These calculated values have been blurred a little, so none is exact.

Next is ZrSi₂(111) covered by Al(111), where approximate r2SCAN+rVV10 puts the ideal work of separation at about 1.67 J/m2.
This section concerns B-terminated Ta₂B(001) covered by CoAl(110), whose ideal work of separation in approximate r2SCAN+rVV10 is 4.6 J/m2.
The short answer is that the approximate r2SCAN+rVV10 ideal work of separation for Pnma Sb2Se3(100) on P4mm PbTiO3(100) is 0.39 J/m2.
For Pnma Cr3C2(001) on P6/mmm HfB2(11-20), approximate r2SCAN+rVV10 gives the ideal work of separation as about 5.60 J/m2.
Based on approximate r2SCAN+rVV10, the ideal work of separation for SrAu₂O₄(110) on top of ZnSnP₂(110) is estimated at 2.02 J/m2.
Approximate r2SCAN+rVV10 predicts the ideal work of separation for Ti₂GaC(0001) on top of ScRh₃(111) to be about 4.97 J/m2.
Using approximate r2SCAN+rVV10, we find that the ideal work of separation for hexagonal BN(0001) on top of RbErO₂(0001) is 0.9 J/m2.
For GeSb₂Te₄(0001) on top of hexagonal MoS₂(0001), the ideal work of separation at the approximate r2SCAN+rVV10 level of theory is 0.5 J/m2.
The table lists the approximate r2SCAN+rVV10 ideal work of separation for Ba₃In₂O₆(001) on top of MgSe(100) as about 1.11 J/m2.
[approximate r2SCAN+rVV10] The ideal work of separation for AlAs(110) on top of c-BN(110) is about 0.49 J/m2.
Property: ideal work of separation; system: P(010) on top of GaAs(110); approximate r2SCAN+rVV10 value: about 0.30 J/m2.
Note on Ta₂N(10-10) on top of tetragonal HfO₂(001) (remark: this method failed a lab check: work of separation): ideal work of separation with approximate r2SCAN+rVV10 is 3.06 J/m2.
The predicted ideal work of separation for P63/mmc Cd(0001) on Pca21 HfO2(100) (remark: this method failed a lab check: work of separation), using approximate r2SCAN+rVV10, is about 1.17 J/m2.
The predicted ideal work of separation for Pnma PdSi(011) on Fdd2 Sr3P4(010) (remark: this method failed a lab check: work of separation), using approximate r2SCAN+rVV10, is 1.18 J/m2.
Based on approximate r2SCAN+rVV10, the ideal work of separation for Zr(10-11) on top of YPO₄(110) (remark: this method failed a lab check: work of separation) is estimated at about 0.96 J/m2.
Here the ideal work of separation for Co₂MnSi(211) on top of TiGa₃(101) is given by approximate r2SCAN+rVV10 as 4.0 J/m2.
Based on approximate r2SCAN+rVV10, the ideal work of separation for ZrSe₃(001) on top of SrMg₂As₂(0001) is estimated at 0.8 J/m2.
